tetragonal BaSn2Te [I4/mmm, tetragonal] by ML-r2SCAN+rVV10 → longitudinal speed of sound 3.3 km s⁻¹
rhombohedral C2Mn2Ti [R-3m, rhombohedral] by ML-r2SCAN meta-GGA → longitudinal speed of sound 7.9 km s⁻¹
tetragonal Ge2La2Mg [P4/mbm, tetragonal] by ML-r2SCAN meta-GGA → longitudinal speed of sound 4.6 km s⁻¹
NaZn2TiSe4 [I-42m] by ML-r2SCAN meta-GGA → longitudinal speed of sound 3.7 km s⁻¹
monoclinic Al2S5SrZn [P21/c, monoclinic] by ML-r2SCAN meta-GGA → longitudinal speed of sound 4.9 km s⁻¹
monoclinic GeSiSr2 [P21/m, monoclinic] by ML-r2SCAN meta-GGA → longitudinal speed of sound 4.6 km s⁻¹
hexagonal N5PbSc8 [P-6, hexagonal] by ML-r2SCAN+rVV10 → longitudinal speed of sound 6.7 km s⁻¹
orthorhombic Al2BePt [Cmcm, orthorhombic] by ML-r2SCAN meta-GGA → longitudinal speed of sound 5.4 km s⁻¹
monoclinic Cu2In2O3Te [C2, monoclinic] by ML-r2SCAN meta-GGA → longitudinal speed of sound 4.1 km s⁻¹
orthorhombic AlMnS4Y [Imma, orthorhombic] by ML-r2SCAN meta-GGA → longitudinal speed of sound 6.1 km s⁻¹
tetragonal AlSn3Sr [I4mm, tetragonal] by ML-r2SCAN meta-GGA → longitudinal speed of sound 3.3 km s⁻¹
rhombohedral O12Sn6Ta [R-3, rhombohedral] by ML-r2SCAN meta-GGA → longitudinal speed of sound 4.6 km s⁻¹
ZnNi3Ga2 [P6/mmm] by ML-r2SCAN meta-GGA → longitudinal speed of sound 5.6 km s⁻¹
orthorhombic As2NbPdRh2 [Pmn21, orthorhombic] by ML-r2SCAN meta-GGA → longitudinal speed of sound 5.2 km s⁻¹
orthorhombic Ba2Bi3O14Pd7 [Pmm2, orthorhombic] by ML-r2SCAN meta-GGA → longitudinal speed of sound 4.6 km s⁻¹
monoclinic Ni2S3Ti [P21/m, monoclinic] by ML-r2SCAN+rVV10 → longitudinal speed of sound 4.0 km s⁻¹